Values estimated by a neural network for known or invented materials:

1. GeLi2MgO5Sr (P2_1): ML-SCAN formation energy -2.50 eV per atom
2. NO2SmTi (P2_1): ML-DFT-r2SCAN formation energy -2.99 eV per atom